Rough figures, taken from calculations and perturbed at random

[approximate HSE06] monoclinic ordered Hf0.5Zr0.5O2 (space group Pc, no. 7), Ti_{i} migration, ordered ferroelectric, charge state +2, unpaired electrons: 2 (remark: r2SCAN's barrier changed by +0.37 eV from the smaller supercell to the larger, so it may not be converged in the cell's size; If the spin changes on the way, to 0 unpaired electrons, the barrier in r2SCAN could be as low as 2.49 eV; If the spin changes on the way, to 0 unpaired electrons, the barrier in HSE06 could be as low as 2.69 eV): migration barrier (along [1 0 0]) = 3.11 eV
[approximate r2SCAN] Y3Al5O12 (space group Ia-3d), C migration by the vacancy mechanism, garnet, on O's site, paired with a vacancy of O, charge 0: migration barrier (in all three dimensions) = 3.19 eV
[approximate r2SCAN] BN (space group F-43m), Br migration by the interstitial mechanism, zinc-blende, charge +1: migration barrier (in all three dimensions) = 5.98 eV
[approximate r2SCAN] Ga2O3 (space group C2/m), Sn migration by the vacancy mechanism, β-phase, on Ga's site, paired with a vacancy of Ga, charge -2 (remark: r2SCAN's barrier changed by -0.33 eV from the smaller supercell to the larger, so it may not be converged in the cell's size): migration barrier (along [0 1 0]) = 2.87 eV
[approximate r2SCAN] cubic CaF2 (space group Fm-3m, no. 225), Ni_{i} migration, fluorite-type, charge state +2, unpaired electrons: 2: migration barrier (in all three dimensions) = 2.52 eV
[approximate r2SCAN] SiC (space group F-43m), Al migration by the interstitial mechanism, 3C, charge +3: migration barrier (in all three dimensions) = 3.14 eV
[approximate r2SCAN] trigonal La2O3 (space group P-3m1, no. 164), diffusion of the Zr_{La}-Vac_{La} complex, hexagonal, charge state -2: migration barrier (within the (0 0 1) plane) = 1.83 eV
[approximate r2SCAN] monoclinic ZrO2 (space group P21/c, no. 14), N_{i} migration, monoclinic, charge state +3: migration barrier (within the (1 0 0) plane) = 1.68 eV
[approximate HSE06] cubic CdTe (space group F-43m, no. 216), diffusion of the Cl_{Te}-Vac_{Te} complex, zinc-blende, charge state +3 (remark: The guest and the vacancy have formal charges of one sign, so they may repel, and be kept together only by the definition; The lowest form's or the saddle's largest moves, in the smaller cell and then in HSE06, add up to over 0.8 Å, so HSE06's value is less sure): migration barrier (in all three dimensions) = 1.35 eV
[approximate r2SCAN] hexagonal Ru (space group P63/mmc, no. 194), diffusion of the Cr_{Ru}-Vac_{Ru} complex, hcp: migration barrier (in all three dimensions) = 1.82 eV
[approximate r2SCAN] cubic C (space group Fd-3m, no. 227), As_{i} migration, diamond-cubic, charge state -1 (remark: The program warned of excitonic_instability at the lowest form or on the highest hop, so an electronic state may not be the lowest; At the highest saddle the closed shell isn't the lowest electronic state; If the spin changes on the way, to 2 unpaired electrons, the barrier in r2SCAN could be as low as 7.31 eV; If the spin changes on the way, to 2 unpaired electrons, the barrier in HSE06 could be as low as 7.57 eV): migration barrier (in all three dimensions) = 8.07 eV
[approximate r2SCAN] cubic ZrN (space group Fm-3m, no. 225), diffusion of the In_{Zr}-Vac_{Zr} complex, rock-salt: migration barrier (in all three dimensions) = 4.18 eV